Machine-learning estimates, not calculations

crystal	method	remark	W_sep [J m⁻²]
I4/mcm Ta5Si3(211) on R3m InSe(0001)	surrogate r2SCAN+rVV10	this method failed a lab check: work of separation	1.1
NaCl-type LaBi(100)/rhombohedral SrCN2(01-12) interface	surrogate r2SCAN+rVV10	this method failed a lab check: work of separation	0.6
Y-terminated YB2(11−21)/Hf(0001) interface	surrogate r2SCAN+rVV10	this method has passed no lab check, and failed one on pairs that react	2.4
cubic TaN(100)/orthorhombic P(010) interface	surrogate r2SCAN+rVV10	this method failed a lab check: work of separation	1.4
β-Ta2N(0001)/WC-type ZrTe(10-11) interface	surrogate r2SCAN+rVV10	-	3.5
Y(0001) on Y2SiO5(001) (X2 oxyorthosilicate structure)	surrogate r2SCAN+rVV10	this method failed a lab check: a work of adhesion's change between two substrates	1.5
B-terminated ScB2(11−21)/Ni(001) interface	surrogate r2SCAN+rVV10	this method has passed no lab check, and failed one on pairs that react	4.9
Pbam Y4C5(110) on Fm-3m Rh(110)	surrogate r2SCAN+rVV10	-	3.5
hexagonal Mg(0001)/monoclinic Co2Al9(101) interface	surrogate r2SCAN+rVV10	-	2.1
Im-3m Nb(110) on I4/mmm Pt2Si(101)	surrogate r2SCAN+rVV10	-	3.8
orthorhombic Pd7Se4(010)/AlB2-type ThNi2(0001) interface	surrogate r2SCAN+rVV10	-	3.3
L12 NbRh3(100)/hexagonal Tc(10-10) interface	surrogate r2SCAN+rVV10	-	5.3
P63/mmc Tb(10-11) on Fm-3m Co2FeAl(111)	surrogate r2SCAN+rVV10	-	4
hexagonal Hf2S(10-12)/hexagonal Pd2Si(10-10) interface	surrogate r2SCAN+rVV10	-	4
cubic NiAl(111)/AlB2-type ThNi2(0001) interface	surrogate r2SCAN+rVV10	-	4.7
trigonal IrGe4(0001)/orthorhombic Pd7Se4(110) interface	surrogate r2SCAN+rVV10	-	2.4
Pm-3m TmIn3(111) on Fm-3m Au(111)	surrogate r2SCAN+rVV10	-	2.2
trigonal Ag2F(01-11)/rhombohedral Pd20Te7(01-12) interface	surrogate r2SCAN+rVV10	-	1.6
cubic FeRh(110)/orthorhombic Pt2Ge3(100) interface	surrogate r2SCAN+rVV10	-	2.9
tetragonal NbAs(001)/trigonal Co2AlSi2(11-20) interface	surrogate r2SCAN+rVV10	-	4.2
hexagonal WN(0001)/cubic CoAl(110) interface	surrogate r2SCAN+rVV10	-	5.5
monoclinic NbSe3(001)/cubic LaH2(110) interface	surrogate r2SCAN+rVV10	-	1.7
orthorhombic MgTi2O5(110)/wurtzite-derived Zn2PN3(100) interface	surrogate r2SCAN+rVV10	-	1.4
cubic TaN(100)/hexagonal BaAg5(0001) interface	surrogate r2SCAN+rVV10	-	1.5
TaN(10-10) (P-6m2)/tetragonal Ti5Si4(001) interface	surrogate r2SCAN+rVV10	-	3
hexagonal NbB2(11-20)/perovskite NdGaO3(110) interface	surrogate r2SCAN+rVV10	this method failed a lab check: work of separation	1.8
I4/mcm Ta2Ni(101) on R-3m Ba2PCl(0001)	surrogate r2SCAN+rVV10	this method failed a lab check: work of separation	0.8
P6222 TaGe2(0001) on Pa-3 PdAs2(111)	surrogate r2SCAN+rVV10	-	2.5
N-terminated Ti3AlN(001)/Ir(111) interface	surrogate r2SCAN+rVV10	this method has passed no lab check, and failed one on pairs that react	4.6
P4/nmm LaCuOS(001) on F-43m BeTe(100)	surrogate r2SCAN+rVV10	-	1.6
hexagonal Co(0001)/rhombohedral NaRhO2(10-14) interface	surrogate r2SCAN+rVV10	this method failed a lab check: work of separation	1.9
hexagonal BaAg5(0001)/cubic BaNbO3(111) interface	surrogate r2SCAN+rVV10	-	2